- KCl (100)/LaOF (100) heterostructure, fit 2: ML-r2SCAN+rVV10 with HSE06 band edges barrier height for holes going from KCl to LaOF -1.03 eV
- P-4m2 AlGaAs2(001) [zincblende (100)] on Pm-3m PbTiO3(100), fit 2: ML-r2SCAN+rVV10 with HSE06 band edges barrier height for holes going from AlGaAs$_2$ to PbTiO$_3$ 1.65 eV
- InGaP$_2$ (100) [zincblende (110)]/ZnO (11-20) heterostructure: ML-r2SCAN+rVV10 with HSE06 band edges barrier height for holes going from InGaP$_2$ to ZnO 1.72 eV
- RbAu (110)/AgCl (100) heterostructure: ML-r2SCAN+rVV10 with HSE06 band edges barrier height for holes going from RbAu to AgCl 1.61 eV
- P-3m1 SrMg2As2(0001) on Pnma Sb2Se3(100): ML-r2SCAN+rVV10 with HSE06 band edges barrier height for holes going from SrMg$_2$As$_2$ to Sb$_2$Se$_3$ 0.90 eV
- V$_2$MoO$_8$ (010)/LaTaO$_4$ (001) heterostructure: ML-r2SCAN+rVV10 with HSE06 band edges barrier height for holes going from V$_2$MoO$_8$ to LaTaO$_4$ -0.09 eV
- Ge (110)/YCuS$_2$ (001) heterostructure, fit 2: ML-r2SCAN+rVV10 with HSE06 band edges barrier height for holes going from Ge to YCuS$_2$ 1.81 eV
- Y$_2$Si$_2$O$_7$ (010)/AlInN$_2$ (100) [wurtzite (11-20)] heterostructure: ML-r2SCAN+rVV10 with HSE06 band edges barrier height for holes going from Y$_2$Si$_2$O$_7$ to AlInN$_2$ -2.12 eV
- Bi$_2$Se$_3$ (0001)/La$_2$O$_2$S (01-11) heterostructure, fit 2: ML-r2SCAN+rVV10 with HSE06 band edges barrier height for holes going from Bi$_2$Se$_3$ to La$_2$O$_2$S -0.01 eV
- Ho$_2$O$_2$Se (0001)/K$_2$PdCl$_4$ (100) heterostructure, fit 2: ML-r2SCAN+rVV10 with HSE06 band edges (remark: 4f levels left out) barrier height for holes going from Ho$_2$O$_2$Se to K$_2$PdCl$_4$ 1.80 eV
- P-4m2 AlInP2(100) [zincblende (110)] on Cccm ZnGa2Te4(010): ML-r2SCAN+rVV10 with HSE06 band edges barrier height for holes going from AlInP$_2$ to ZnGa$_2$Te$_4$ -0.40 eV
- BiOCl (001)/SrO$_2$ (001) heterostructure: ML-r2SCAN+rVV10 with HSE06 band edges barrier height for holes going from BiOCl to SrO$_2$ -2.20 eV
- Fm-3m Ba2MgWO6(110) on R-3m Ba3P2O8(0001): ML-r2SCAN+rVV10 with HSE06 band edges barrier height for holes going from Ba$_2$MgWO$_6$ to Ba$_3$P$_2$O$_8$ -0.21 eV
- hexagonal BN (0001)/Zr$_2$N$_2$Se (0001) (P6$_3$/mmc) heterostructure: ML-r2SCAN+rVV10 with HSE06 band edges barrier height for holes going from BN to Zr$_2$N$_2$Se -1.22 eV
- hexagonal Si$_3$N$_4$ (10-10)/Na$_2$PtO$_2$ (001) heterostructure: ML-r2SCAN+rVV10 with HSE06 band edges barrier height for holes going from Si$_3$N$_4$ to Na$_2$PtO$_2$ -0.11 eV
- NaF (100)/ZnWO$_4$ (111) heterostructure: ML-r2SCAN+rVV10 with HSE06 band edges barrier height for holes going from NaF to ZnWO$_4$ -1.43 eV
- MgAl$_2$C$_2$ (0001)/CuInSe$_2$ (101) heterostructure, fit 2: ML-r2SCAN+rVV10 with HSE06 band edges barrier height for holes going from MgAl$_2$C$_2$ to CuInSe$_2$ 0.38 eV
- P63/mmc BaNiO3(11-20) on Pm-3m BaSnO3(110), fit 4: ML-r2SCAN+rVV10 with HSE06 band edges barrier height for holes going from BaNiO$_3$ to BaSnO$_3$ -0.12 eV
- LaInO$_3$ (001)/KSmS$_2$ (10-14) heterostructure: ML-r2SCAN+rVV10 with HSE06 band edges (remark: 4f levels left out) barrier height for holes going from LaInO$_3$ to KSmS$_2$ -1.04 eV
- MgTi$_2$O$_5$ (110)/TiS$_2$ (0001) heterostructure: ML-r2SCAN+rVV10 with HSE06 band edges barrier height for holes going from MgTi$_2$O$_5$ to TiS$_2$ -1.41 eV
- I4/mmm Sr2ZnN2(110) on F-43m GaAs(100): ML-r2SCAN+rVV10 with HSE06 band edges barrier height for holes going from Sr$_2$ZnN$_2$ to GaAs -1.11 eV
- P-3m1 MgBe2N2(10-11) on P21/m ZrSe3(001): ML-r2SCAN+rVV10 with HSE06 band edges barrier height for holes going from MgBe$_2$N$_2$ to ZrSe$_3$ 0.16 eV
- Ia-3 Mg3P2(110) on Fm-3m ZrO2(111): ML-r2SCAN+rVV10 with HSE06 band edges barrier height for holes going from Mg$_3$P$_2$ to ZrO$_2$ 2.64 eV
- SrBiO$_3$ (011)/rhombohedral Ga$_2$O$_3$ (0001) heterostructure: ML-r2SCAN+rVV10 with HSE06 band edges barrier height for holes going from SrBiO$_3$ to Ga$_2$O$_3$ 1.98 eV